Task: estimate the ML-DFT-r2SCAN result for Hf2ZrAl2CuAu2 (P1).
Answer: bulk modulus 140 GPa

Task: estimate the ML-DFT-r2SCAN result for MgNi4Ga3 (Im-3m).
Answer: bulk modulus 157 GPa

Q: What does ML-DFT-r2SCAN give for Cu6NiP4 (P-6m2)?
A: The bulk modulus is 135 GPa.

Q: What does ML-DFT-r2SCAN give for Re3N2 (R-3m)?
A: The bulk modulus is 367 GPa.

Task: estimate the ML-r²SCAN+rVV10 result for C2H18N8O8Cr2 (P-1).
Answer: bulk modulus 23 GPa

Task: estimate the ML-r²SCAN+rVV10 result for Al3BC3 (P63/mmc).
Answer: bulk modulus 157 GPa

Q: What does ML-DFT-r2SCAN give for Zr4Ti10N15 (P4/n)?
A: The bulk modulus is 271 GPa.

Q: What does ML-DFT-r2SCAN give for Ca3Cu5 (Cmcm)?
A: The bulk modulus is 55 GPa.

Task: estimate the ML-r²SCAN+rVV10 result for K7Bi (Fm-3m).
Answer: bulk modulus 8 GPa

Task: estimate the ML-DFT-r2SCAN result for Hf2Zr3N4 (C2/m).
Answer: bulk modulus 223 GPa

Task: estimate the ML-DFT-r2SCAN result for Ac3Mg4Si4 (P-6m2).
Answer: bulk modulus 59 GPa

Task: estimate the ML-DFT-r2SCAN result for MgAu3Al (Pmmm).
Answer: bulk modulus 114 GPa

Q: What does ML-DFT-r2SCAN give for Ba2NbVCu2Ni4Ge4 (Amm2)?
A: The bulk modulus is 84 GPa.

Q: What does ML-DFT-r2SCAN give for aluminum oxyhydroxide (AlO(OH)) (Pnma)?
A: The bulk modulus is 161 GPa.

Task: estimate the ML-DFT-r2SCAN result for Mg2Hf2Rh3 (R-3m).
Answer: bulk modulus 118 GPa

Q: What does ML-r²SCAN+rVV10 give for BiZn2TaO6 (P-1)?
A: The bulk modulus is 123 GPa.

Task: estimate the ML-DFT-r2SCAN result for Y4CuNi3 (P31m).
Answer: bulk modulus 73 GPa

Q: What does ML-DFT-r2SCAN give for Ag3HfSe4 (P-43m)?
A: The bulk modulus is 18 GPa.

Task: estimate the ML-DFT-PBEsol result for Ca6As3O2 (I4/mmm).
Answer: bulk modulus 56 GPa

Task: estimate the ML-r²SCAN+rVV10 result for Y4AgTe (Amm2).
Answer: bulk modulus 60 GPa

Q: What does ML-DFT-r2SCAN give for ZnAl26As26Te (F-43m)?
A: The bulk modulus is 74 GPa.

Task: estimate the ML-DFT-r2SCAN result for YAuPtIn (F-43m).
Answer: bulk modulus 120 GPa

Q: What does ML-DFT-r2SCAN give for MnZn7 (Fm-3m)?
A: The bulk modulus is 92 GPa.

Task: estimate the ML-DFT-r2SCAN result for Hf3Ta2C5 (P4/nmm).
Answer: bulk modulus 285 GPa

Task: estimate the ML-DFT-r2SCAN result for ordered Mn5Sn1.5Ge1.5Pt (P6_3/mcm).
Answer: bulk modulus 89 GPa

Q: What does ML-DFT-r2SCAN give for ZrCoPd6 (P63/mmc)?
A: The bulk modulus is 182 GPa.

Q: What does ML-DFT-r2SCAN give for In2GeS4 (I4/m)?
A: The bulk modulus is 33 GPa.

Task: estimate the ML-r²SCAN+U result for Ni2VRe2SbO14 (P3).
Answer: bulk modulus 45 GPa

Q: What does ML-DFT-r2SCAN give for CsGdCl4 (P2_1)?
A: The bulk modulus is 15 GPa.

Q: What does ML-r²SCAN+U give for BaIn2O4 (Fd-3m)?
A: The bulk modulus is 119 GPa.

Task: estimate the ML-r²SCAN+rVV10 result for CeNiSnH (Pnma).
Answer: bulk modulus 85 GPa

Task: estimate the ML-DFT-r2SCAN result for Ta2Sn4O9 (I4/m).
Answer: bulk modulus 44 GPa